Estimates for ideal, clean interfaces

Formula & Functional & Remark & Work of separation [J/m2] \\
\hline
Pm-3m VTc(100) on C2/m Ga4GeO8(20-1) & surrogate r²SCAN+rVV10 & this method failed a lab check: work of separation & 1.51 \\
LaGa2(0001) [P6/mmm] with a Hf3Si2(110) [P4/mbm] overlayer & surrogate r²SCAN+rVV10 & - & 3.41 \\
I4/mmm TiAl3(112) on Pna21 ZnSiN2(010) & surrogate r²SCAN+rVV10 & this method failed a lab check: work of separation & 2.53 \\
P63/mmc Mo2GaC(0001) on I41/amd Sn(110) & surrogate r²SCAN+rVV10 & - & 3.19 \\
RbTbSe2(0001) [R-3m] with a Ti3AlC2(0001) [P63/mmc] overlayer & surrogate r²SCAN+rVV10 & this method failed a lab check: work of separation & 0.45 \\
SrTe(100) [Fm-3m] with a Ca4Bi2O(001) [I4/mmm] overlayer & surrogate r²SCAN+rVV10 & - & 0.87 \\
CaBr2(110) [Pnnm] with a Nb3Sn(110) [Pm-3n] overlayer & surrogate r²SCAN+rVV10 & this method failed a lab check: work of separation & 0.82 \\
BN(0001) [P63/mmc] with a ScAuSn(100) [F-43m] overlayer & surrogate r²SCAN+rVV10 & - & 0.35 \\
Sn2S3(101) [Pnma] with a LaRhO3(100) [Pnma] overlayer & surrogate r²SCAN+rVV10 & - & 0.86 \\
AlN(11-20) [P63mc] with a NbRuSb(110) [F-43m] overlayer & surrogate r²SCAN+rVV10 & - & 2.01 \\
Pmmn CuTe(001) on Im-3m V(110) & surrogate r²SCAN+rVV10 & - & 2.26 \\
LiF(100) [Fm-3m] with a BiVO4(010) [C2/c] overlayer & surrogate r²SCAN+rVV10 & - & 0.33 \\
Fm-3m CoSi2(111) on Pm-3m YbHg(110) & surrogate r²SCAN+rVV10 & - & 2.36 \\
Pb(111)/MnP-type PdSi(011) stack & surrogate r²SCAN+rVV10 & this method has passed no lab check, and failed one on pairs that react & 1.39 \\
B6O(0001) [R-3m] with a MgB9N(0001) [R-3m] overlayer & surrogate r²SCAN+rVV10 & - & 4.71 \\
P4/mbm Nb3B2(100) on I4/mcm RbN3(001) & surrogate r²SCAN+rVV10 & this method failed a lab check: work of separation & 1.96 \\
ScB12(110) [Fm-3m] with a Hf2Te(100) [C2/m] overlayer & surrogate r²SCAN+rVV10 & - & 2.86 \\
Fm-3m NaBr(100) on Fm-3m Rb2O(100) & surrogate r²SCAN+rVV10 & - & 0.21 \\
P63/mmc Mg(10-10) on Pm-3m HfRu(100) & surrogate r²SCAN+rVV10 & - & 3.58 \\
Cmce Ba2PdF6(100) on Fm-3m CaS(100) & surrogate r²SCAN+rVV10 & - & 0.89 \\
V2C(010) [Pbcn] with a TaMoN(001) [P4/nmm] overlayer & surrogate r²SCAN+rVV10 & - & 2.98 \\
Zn(0001)/Fe2P-type Pd2Si(10−11) stack & surrogate r²SCAN+rVV10 & this method has passed no lab check, and failed one on pairs that react & 2.13 \\
Sc(0001) on TaN-ended TaN(10−11) (tungsten carbide structure) & surrogate r²SCAN+rVV10 & this method has passed no lab check, and failed one on pairs that react & 4.17 \\
I41md TaP(101) on P63mc MoN(11-20) & surrogate r²SCAN+rVV10 & - & 3.42 \\
ScSb(100) [Fm-3m] with a Ni5Ge3(100) [C2] overlayer & surrogate r²SCAN+rVV10 & - & 2.05 \\
KBr(100) [Fm-3m] with a SrGd2O4(001) [Pnma] overlayer & surrogate r²SCAN+rVV10 & - & 0.42 \\
R-3m Ba3P2O8(0001) on P-3m1 MgI2(0001) & surrogate r²SCAN+rVV10 & - & 0.22 \\
GaP(100) [F-43m] with a TiAl3(101) [I4/mmm] overlayer & surrogate r²SCAN+rVV10 & this method failed a lab check: work of separation & 2.53 \\
TbVO4(110) [I41/amd] with a Fe(110) [Im-3m] overlayer & surrogate r²SCAN+rVV10 & this method failed a lab check: work of separation & 1.64 \\
Sr3V2O8(01-15) [R-3m] with an Ag(111) [Fm-3m] overlayer & surrogate r²SCAN+rVV10 & this method failed a lab check: work of separation & 0.73 \\
Cmcm Nb2B3(010) on C2/c Ta2O5(100) & surrogate r²SCAN+rVV10 & this method failed a lab check: work of separation & 2.36 \\
CuInS2(110) [I-42d] with a Ta(100) [Im-3m] overlayer & surrogate r²SCAN+rVV10 & this method failed a lab check: work of separation & 3 \\